Estimates, from a fitted model

# ML-estimated band-gap energy [electronvolts]; ML-estimated rigidity modulus [GPa]; ML-estimated polycrystalline Young's modulus [GPa]; ML-estimated bulk modulus [GPa]
CdKAsS3 (P2_1/c, no. 14): 2.47 12.0 31 22.4
RbTbZnO1.95Te1.05: 2.55 25.5 64 51
NaSm0.6Pr0.4GeSe4: 2.10 15.6 40 32.6
Fe0.78V0.22PO4: 2.26 49.8 130 92
Ca0.9Ba0.1I2: 5.71 8.0 20 15.1
K2SrCr2O8: 2.65 19.2 49 41.5
Sm2S3O6: 4.42 35.5 90 77
Li0.13Na0.87AsSe2: 1.71 11.2 28 21.6
FeK0.8Na0.2Te2: 0.44 9.0 23 19.7
Mn3O2: 2.05 59 150 114
Tb4TiSe4S4: 0.49 34.6 90 71
Ag5P(Se2F)2: 1.99 10.8 29 40.3
Ba3Al0.6Ga1.4H6SO8F8: 6.71 23.7 59 45.0
La3ZnAl0.85In0.15S7: 2.99 28.9 76 59
Zn2CaNa5SiAs5: 1.39 23.3 57 40.4
Y2Ca2Se2O3: 3.45 39.8 100 82
Ca2LiCN2Cl3: 5.27 15.9 40 35.0
Li0.05Ni0.95O: 3.90 89 220 188
RuVSe (P2_1/c, no. 14): 0.29 71 180 144
MgBaTeF (P4/nmm, no. 129): 2.44 23.0 58 41.9
Zn1.3Sn0.7N2: 1.40 72 180 140
AgTe0.4Se1.6: 1.14 10.3 28 29.2
BeGeP2: 1.83 67 160 93
CoLi5Cl8: 3.41 13.9 35 27.8